| Crystal | Functional | Density ρ [g cm⁻³] |
|---|---|---|
| Ge25Se46Te29 glass | an ML model of a learned potential | 4.49 |
| 55.2GeO2-40.6MgO-4.2Y2O3 glass (mol%) | an ML model of a learned potential | 3.68 |